Estimates for ideal, clean interfaces

I4/m Ti$_{5}$Se$_{4}$(110) with a P6$_{3}$/mmc Ti$_{2}$GaC(0001) overlayer
functional: ML-predicted r²SCAN+rVV10
work of separation: 2.59 J/m²